Values estimated by a neural network for materials that may not exist (not first-principles results).

ML-r2SCAN run on GaPt₆Pd₂ in P4₂/mnm finished: 400–700 nm absorption cross section per volume of a sphere in water in the small-particle limit = 14.8 μm²/μm³
ML-r2SCAN run on Au₉Ni₃In₆La₁₄ in Pmm2 finished: 400–700 nm absorption cross section per volume of a sphere in water in the small-particle limit = 21.1 μm²/μm³
ML-r2SCAN run on CdCoDy in P6̄2m finished: 400–700 nm absorption cross section per volume of a sphere in water in the small-particle limit = 16.9 μm²/μm³
ML-r2SCAN run on Rh₂Ti₃Y₂ in C2/m finished: 400–700 nm absorption cross section per volume of a sphere in water in the small-particle limit = 14.9 μm²/μm³
ML-r2SCAN run on Mg10GaSnRh4 in Cmcm finished: 400–700 nm absorption cross section per volume of a sphere in water in the small-particle limit = 19.3 μm²/μm³
ML-r2SCAN run on La4Y8Ta2CuPd2Au4 in P4/mbm finished: 400–700 nm absorption cross section per volume of a sphere in water in the small-particle limit = 22.6 μm²/μm³
ML-r2SCAN run on InZn₇Ba₂ in P4̄m2 finished: 400–700 nm absorption cross section per volume of a sphere in water in the small-particle limit = 20.6 μm²/μm³
ML-r2SCAN run on Zr₄HfC₄ in P2/c finished: 400–700 nm absorption cross section per volume of a sphere in water in the small-particle limit = 15.1 μm²/μm³
ML-r2SCAN run on Cu6Ni3Sn8Sb4 in P-1 finished: 400–700 nm absorption cross section per volume of a sphere in water in the small-particle limit = 11.2 μm²/μm³
ML-r2SCAN run on Ga₃Ni₂Sc in P6/mmm finished: 400–700 nm absorption cross section per volume of a sphere in water in the small-particle limit = 14.9 μm²/μm³
ML-r2SCAN run on GdMg2 in P63/mmc finished: 400–700 nm absorption cross section per volume of a sphere in water in the small-particle limit = 23.5 μm²/μm³
ML-r2SCAN run on Mg₄SiGa in C2/c finished: 400–700 nm absorption cross section per volume of a sphere in water in the small-particle limit = 9.6 μm²/μm³